According to ML-r2SCAN+rVV10 with HSE06 band edges, a ZrAl3(101) (I4/mmm) contact on Ga2O3(0001) (R-3c) (remark: this method failed a lab check) has an electron barrier of 0.49 eV.
At the ML-r2SCAN+rVV10 with HSE06 band edges level, a ScRh3(110) (Pm-3m) contact on Ca2SnO4(010) (Pbam) (remark: this method failed a lab check) shows an electron barrier of 1.01 eV.
At the ML-r2SCAN+rVV10 with HSE06 band edges level, an Ag(111) (Fm-3m) contact on Ca2Al2O5(010) (Ima2) (remark: this method failed a lab check) shows an electron barrier of 2.22 eV.
At the ML-r2SCAN+rVV10 with HSE06 band edges level, P63/mmc Ta2GaC(0001) on R-3c Al2O3(0001) (remark: this method failed a lab check) shows an electron barrier of 3.91 eV.
At the ML-r2SCAN+rVV10 with HSE06 band edges level, a Nb(110) (Im-3m) contact on ErNiSb(110) (F-43m) (remark: this method failed a lab check; 4f levels left out) shows an electron barrier of 0.14 eV.
According to ML-r2SCAN+rVV10 with HSE06 band edges, a Ni3S2(01-12) (R32) contact on LiCl(100) (Fm-3m) (remark: this method failed a lab check) has an electron barrier of 3.99 eV.
At the ML-r2SCAN+rVV10 with HSE06 band edges level, a LaZn5(10-10) (P6/mmm) contact on SrAgP(10-12) (P63/mmc), fit 2 (remark: this method failed a lab check) shows an electron barrier of 0.74 eV.
At the ML-r2SCAN+rVV10 with HSE06 band edges level, a ZrSi2(010) (Cmcm) contact on SiO2(110) (I-42d) (remark: this method failed a lab check) shows an electron barrier of 2.85 eV.
According to ML-r2SCAN+rVV10 with HSE06 band edges, P6/mmm SrPd5(10-10) on P21/m ZrSe3(001) (remark: this method failed a lab check) has an electron barrier of 0.19 eV.
According to ML-r2SCAN+rVV10 with HSE06 band edges, an IrO2(110) (P42/mnm) contact on CaMoO4(101) (I41/a) (remark: this method failed a lab check) has an electron barrier of 2.09 eV.
At the ML-r2SCAN+rVV10 with HSE06 band edges level, a Nb5Si3(100) (I4/mcm) contact on ZnGeAs2(110) (I-42d) (remark: this method failed a lab check) shows an electron barrier of 0.66 eV.
According to ML-r2SCAN+rVV10 with HSE06 band edges, Fm-3m Pb(100) on P42/mnm TiO2(100) (remark: this method failed a lab check) has an electron barrier of 0.46 eV.
At the ML-r2SCAN+rVV10 with HSE06 band edges level, a Ti3B4(001) (Immm) contact on Na2S(110) (Fm-3m), fit 2 (remark: this method failed a lab check) shows an electron barrier of 0.15 eV.
According to ML-r2SCAN+rVV10 with HSE06 band edges, an AuSn4(010) (Ccce) contact on AlGaN2(010) (Pmc21) [wurtzite (10-10)] (remark: this method failed a lab check) has an electron barrier of 1.96 eV.
According to ML-r2SCAN+rVV10 with HSE06 band edges, a Zr(0001) (P63/mmc) contact on SrZrO3(100) (Pm-3m) (remark: this method failed a lab check) has an electron barrier of 0.77 eV.
According to ML-r2SCAN+rVV10 with HSE06 band edges, a ZrPtGe(001) (Pnma) contact on Li2Se(111) (Fm-3m) (remark: this method failed a lab check) has an electron barrier of 1.24 eV.